# Learned estimates of DFT results

When an arsenic substitutional on sulfur in ordered Cd₀.₅Zn₀.₅S in P4̄m2 is calculated with ML-r2SCAN, against HSE06's band edges, the depth of the deepest CTL from the closest band edge is 1.22 eV.

When a (001) slab of Na₆HgTe₃ in P4/nmm is calculated with ML-DFT-r2SCAN, the estimated band gap at the surface is 1.51 eV.

We ran ML-DFT-HSE06 on Ag₄Bi₂S₅ in Pnma and found that its estimated lowest direct energy gap with spin–orbit effects is 1.61 eV.

We ran ML-r2SCAN+U and HSE06 on Cs₅CaNi₄F₁₅ in P6₃/mmc and found that its max. polar LO freq. is 511 cm-1.

We ran ML-r2SCAN and r2SCAN+rVV10 on ordered SrSe₀.₇₅S₀.₂₅ in R3̄m and found that its normal-incidence reflectivity from ε_∞ is 0.133.

When Sr₃Cu₂Ge₂P₂Se₂ in I4̄m2 is calculated with ML-r2SCAN+rVV10, the Im ε_inter at ħω = 5 eV is 7.61.

When Ca₃Sc₄Sn₂Ir₉ in P6/mmm is calculated with ML-DFT-r2SCAN, the solar absorptance of an opaque sample is 38.5 %.

We ran ML-r2SCAN+rVV10 on ordered InTe₀.₅Se₀.₅ in P4mm and found that its 633 nm reflectance is 33.7 %.

We ran ML-r2SCAN+rVV10 on AgCd₂InS₄ in I4̄2m and found that its Young modulus is 41.0 GPa.

When CaRh₆GeSb₃ in C2/c is calculated with ML-DFT-r2SCAN, the wavelength of the reflectance dip is 569 nm.

When CaAg₂SiSeS₃ in P1 is calculated with ML-r2SCAN+SOC, the conduction-band spin splitting is 0.0 meV.

When LaZr2Mg in I4/mmm is calculated with ML-DFT-r2SCAN, the cohesive energy (E_coh) is 4.19 eV/atom.